Estimated by a model fitted to DFT

hexagonal Ni₃N(0001)/cubic GaP(111)A interface; ML-estimated r2SCAN+rVV10 (remark: this method failed a lab check: work of separation); work of separation: 2.82 J/m²
monoclinic Ta₆S(10-1)/cubic SrO(100) interface; ML-estimated r2SCAN+rVV10 (remark: this method failed a lab check: work of separation); work of separation: 1.71 J/m²
cubic LiBr(100)/tetragonal SrZnF₄(001) interface; ML-estimated r2SCAN+rVV10; work of separation: 0.86 J/m²
hexagonal LaGa₂(10-11)/cubic RbBr(110) interface; ML-estimated r2SCAN+rVV10 (remark: this method failed a lab check: work of separation); work of separation: 0.42 J/m²
orthorhombic Ag₃Sn(001)/cubic TmTl(100) interface; ML-estimated r2SCAN+rVV10; work of separation: 2.34 J/m²
tetragonal NbRu(110)/cubic NiSi₂(111) interface; ML-estimated r2SCAN+rVV10; work of separation: 3.91 J/m²
Pm-3m SrMg(110) on Fd-3m YNi2(110); ML-estimated r2SCAN+rVV10; work of separation: 2.25 J/m²
Fe(110) on RuB2(110) (ruthenium diboride structure); ML-estimated r2SCAN+rVV10 (remark: this method has passed no lab check, and failed one on pairs that react); work of separation: 4.64 J/m²
orthorhombic Au₂O₃(010)/rhombohedral LaAlO₃(10-14) interface; ML-estimated r2SCAN+rVV10; work of separation: 2.56 J/m²
cubic Cu(100)/tetragonal NbGa₃(101) interface; ML-estimated r2SCAN+rVV10; work of separation: 2.97 J/m²
cubic Fe₃O₄(100)/tetragonal Mn₃Ga(001) interface; ML-estimated r2SCAN+rVV10; work of separation: 2.59 J/m²
cubic LaZn(110)/cubic InSb(110) interface; ML-estimated r2SCAN+rVV10 (remark: this method failed a lab check: work of separation); work of separation: 1.49 J/m²
rhombohedral Bi(01-12)/trigonal Co₂AlSi₂(0001) interface; ML-estimated r2SCAN+rVV10; work of separation: 1.34 J/m²
R-3m LiPb(11-20) on I4/mcm Ir3Si(101); ML-estimated r2SCAN+rVV10; work of separation: 2.53 J/m²
hexagonal Cr₂AlC(0001)/cubic Cu₃Au(111) interface; ML-estimated r2SCAN+rVV10; work of separation: 3.86 J/m²
orthorhombic PdGe(011)/cubic V(100) interface; ML-estimated r2SCAN+rVV10; work of separation: 3.43 J/m²
Cmcm SrSn(001) on F-43m CdTe(110); ML-estimated r2SCAN+rVV10 (remark: this method failed a lab check: work of separation); work of separation: 0.65 J/m²
trigonal Pr₂O₃(0001)/cubic AlAs(111)B interface; ML-estimated r2SCAN+rVV10; work of separation: 1.5 J/m²
tetragonal Ta₃B₂(100)/cubic TbMg(110) interface; ML-estimated r2SCAN+rVV10; work of separation: 2.92 J/m²
tetragonal WSi₂(110)/SiC(110) (F-43m) interface; ML-estimated r2SCAN+rVV10 (remark: this method failed a lab check: work of separation); work of separation: 3.02 J/m²
tetragonal ZnF₂(101)/orthorhombic Si₂N₂O(100) interface; ML-estimated r2SCAN+rVV10; work of separation: 2.71 J/m²
hexagonal LiO(0001)/orthorhombic ZnGeN₂(100) interface; ML-estimated r2SCAN+rVV10; work of separation: 1.47 J/m²
tetragonal KAgO(101)/orthorhombic FeSe₂(010) interface; ML-estimated r2SCAN+rVV10; work of separation: 0.43 J/m²
tetragonal ZrSiS(001)/cubic Nb₃Al₂C(100) interface; ML-estimated r2SCAN+rVV10; work of separation: 1.76 J/m²